ML-r2SCAN gives Re₂Ni₂Mn (P3̄m1, No. 164) a Q_LSP (−ε′/ε″) at 633 nm of 0.01.